amorphous SbTeS (atomic ratio Sb:Te:S = 34:18:48) by ML-r²SCAN with HSE06's shift (remark: a learned potential made the glass; this method failed a lab check) → predicted Tauc gap 1.17 eV
amorphous Y43.4O39.6N17 by ML-r²SCAN with HSE06's shift (remark: a learned potential made the glass; this method failed a lab check) → predicted Tauc gap 3.17 eV
amorphous Y34.7Zr8.7O31.2N25.5 by ML-r²SCAN with HSE06's shift (remark: a learned potential made the glass; this method failed a lab check) → predicted Tauc gap 3.09 eV
amorphous Sb48Zn31Zr21 oxide by ML-r²SCAN with HSE06's shift (remark: a learned potential made the glass; this method failed a lab check) → predicted Tauc gap 3.32 eV
amorphous GeTeS (atomic ratio Ge:Te:S = 11:74:15) by ML-r²SCAN with HSE06's shift (remark: a learned potential made the glass; this method failed a lab check) → predicted Tauc gap 0.63 eV
amorphous Nb61Si25Ni8Ge6 oxide by ML-r²SCAN with HSE06's shift (remark: a learned potential made the glass; this method failed a lab check) → predicted Tauc gap 4.33 eV
amorphous Hf30.8Lu6.3O46.5N16.4 by ML-r²SCAN with HSE06's shift (remark: a learned potential made the glass; this method failed a lab check) → predicted Tauc gap 3.76 eV
amorphous GeAsSe (atomic ratio Ge:As:Se = 35:38:27) by ML-r²SCAN with HSE06's shift (remark: a learned potential made the glass; this method failed a lab check) → predicted Tauc gap 0.74 eV
amorphous SnSiAs (atomic ratio Sn:Si:As = 5:19:76) by ML-r²SCAN with HSE06's shift (remark: a learned potential made the glass; this method failed a lab check) → predicted Tauc gap 0.89 eV
amorphous SnSbTeSe (atomic ratio Sn:Sb:Te:Se = 7:14:12:67) by ML-r²SCAN with HSE06's shift (remark: a learned potential made the glass; this method failed a lab check) → predicted Tauc gap 1.06 eV
amorphous GeTeSe (atomic ratio Ge:Te:Se = 22:32:46) by ML-r²SCAN with HSE06's shift (remark: a learned potential made the glass; this method failed a lab check) → predicted Tauc gap 1.11 eV
amorphous Ti20.8Ba7.3Bi4.8Si3.7O63.4 by ML-r²SCAN with HSE06's shift (remark: a learned potential made the glass; this method failed a lab check) → predicted Tauc gap 4.06 eV